A fitted model's guesses for known or invented materials

CdBiSbS (space group Cc) by ML-HSE06 => predicted bandgap energy 0.5 eV
ordered Hg₀.₇₅Zn₀.₂₅S (space group P3₁21) by ML-HSE06 => predicted bandgap energy 1.8 eV
LaPF₈ (space group P2₁/m) by ML-HSE06 => predicted bandgap energy 9.2 eV
Fe₂Cu₅ (space group C2/c) by ML-HSE06 => predicted bandgap energy 0.0 eV